compound; space group; case; functional; result
orthorhombic LiAg2VO4; C2221; temperature: 300; ML-DFT (r2SCAN); directionally averaged lattice thermal conductivity κl at 300 K for a monoisotopic composition (Peierls–Boltzmann equation, r2SCAN) 1.2 W/m·K
RbK2TaO4; I-42m; -; ML-DFT (r2SCAN); directionally averaged lattice thermal conductivity κl at 300 K for a monoisotopic composition (Peierls–Boltzmann equation, r2SCAN) 1.4 W/m·K
LiBC; P63/mmc; -; ML-DFT (r2SCAN); directionally averaged lattice thermal conductivity κl at 300 K for a monoisotopic composition (Peierls–Boltzmann equation, r2SCAN) 114 W/m·K
rhombohedral MgCdTeS; R3m; temperature: 300; ML-r²SCAN+rVV10; directionally averaged lattice thermal conductivity κl at 300 K for a monoisotopic composition (Peierls–Boltzmann equation, r2SCAN) 7 W/m·K
cubic Be4PoTe3; P-43m; -; ML-DFT (r2SCAN); directionally averaged lattice thermal conductivity κl at 300 K for a monoisotopic composition (Peierls–Boltzmann equation, r2SCAN) 56 W/m·K
KYS2; R-3m; at 300 K; ML-r²SCAN+rVV10; κ_lat without phonon-isotope scattering 6 W/m·K
monoclinic Na2Zn3Si3O10; C2/c; at a temperature of 300 K; ML-DFT (r2SCAN); κ_lat without phonon-isotope scattering 2.7 W/m·K
orthorhombic Ba2MnTiO5; Ima2; at a temperature of 300 K; ML-DFT (r2SCAN); κ_lat without phonon-isotope scattering 2.6 W/m·K
rhombohedral Ba2PCl; R-3m; -; ML-r²SCAN+rVV10; directionally averaged lattice thermal conductivity κl at 300 K for a monoisotopic composition (Peierls–Boltzmann equation, r2SCAN) 2.5 W/m·K
rhombohedral Al6Ge4O15; R3; at a temperature of 300 K; ML-DFT (r2SCAN); κ_lat without phonon-isotope scattering 24 W/m·K
monoclinic Fr2Na4Si2PbO8; C2/c; temperature: 300; ML-DFT (r2SCAN); directionally averaged lattice thermal conductivity κl at 300 K for a monoisotopic composition (Peierls–Boltzmann equation, r2SCAN) 0.9 W/m·K
triclinic LiCuCdSiTe4; P-1; temperature: 300; ML-DFT (r2SCAN); directionally averaged lattice thermal conductivity κl at 300 K for a monoisotopic composition (Peierls–Boltzmann equation, r2SCAN) 2.0 W/m·K